Surrogate-model predictions

Pm-3m PrCd(111) on Pm-3m CuAu3(111) | estimated r²SCAN+rVV10 | work of separation 2.59 J/m²